Estimated by a model fitted to DFT

Q: What does estimated r²SCAN+rVV10 give for Cu3Au (111) on a calcite-structured MgCO3 (10−14) substrate (remark: this method failed a lab check: a work of adhesion's change between two substrates)?
A: The work of separation is 0.5 J/m².

Task: estimate the estimated r²SCAN+rVV10 result for LaMg (100)/Ti6Ge5 (010).
Answer: work of separation 2.4 J/m²

Task: estimate the estimated r²SCAN+rVV10 result for P63/mmc MnAs(10-10) on P-421m AgYTe2(101) (remark: this method failed a lab check: work of separation).
Answer: work of separation 0.7 J/m²

Task: estimate the estimated r²SCAN+rVV10 result for Ca (001) on a sinoite-structured Si2N2O (110) substrate (remark: this method failed its lab check).
Answer: work of separation 2.4 J/m²